Estimates for ideal, clean interfaces

At the estimated r2SCAN+rVV10 level, PrCd(111) on top of LaBi(100) shows an ideal work of separation (W_sep) of 1.3 J/m2. At the estimated r2SCAN+rVV10 level, Ag3Sn(100) on top of Al4CO4(110) (remark: this method failed a lab check: work of separation) shows an ideal work of separation (W_sep) of 0.5 J/m2. According to estimated r2SCAN+rVV10, Mo(110) on top of Co2Si(100) has an ideal work of separation (W_sep) of 5.2 J/m2. At the estimated r2SCAN+rVV10 level, Zr3O(11-23) on top of CoSi(100) shows an ideal work of separation (W_sep) of 4.1 J/m2. According to estimated r2SCAN+rVV10, TiAl(110) on top of CaS(100) (remark: this method failed a lab check: work of separation) has an ideal work of separation (W_sep) of 1.4 J/m2. At the estimated r2SCAN+rVV10 level, Al(111) on top of BaPd(010) shows an ideal work of separation (W_sep) of 1.3 J/m2. At the estimated r2SCAN+rVV10 level, Pm-3m LuMg(100) on Fd-3m Ge(100) (remark: this method failed a lab check: work of separation) shows an ideal work of separation (W_sep) of 2.7 J/m2. At the estimated r2SCAN+rVV10 level, Pnnm CuSe2(001) on Fm-3m HfO2(110) (remark: this method failed a lab check: work of separation) shows an ideal work of separation (W_sep) of 0.6 J/m2. According to estimated r2SCAN+rVV10, ScPd3(111) on top of Pd(100) has an ideal work of separation (W_sep) of 3.6 J/m2. According to estimated r2SCAN+rVV10, CoPt(101) on top of Mo2B(101) has an ideal work of separation (W_sep) of 4.1 J/m2. At the estimated r2SCAN+rVV10 level, TaRu(101) on top of YGe(001) shows an ideal work of separation (W_sep) of 2.6 J/m2. At the estimated r2SCAN+rVV10 level, a film of TiN(001) on RhSi(110) (remark: this method has passed no lab check, and failed one on pairs that react) shows a separation work of 1.7 J/m2.